According to ML-HSE06 with spin–orbit coupling, In₀.₀₆₂₅Ga₀.₉₃₇₅P₀.₆₈₇₅Sb₀.₃₁₂₅/GaAs₀.₈₁₂₅Sb₀.₁₈₇₅ grown on GaAs(001) (remark: this method failed a lab check) has a barrier height for electrons going from In₀.₀₆₂₅Ga₀.₉₃₇₅P₀.₆₈₇₅Sb₀.₃₁₂₅ to GaAs₀.₈₁₂₅Sb₀.₁₈₇₅ of -0.35 eV.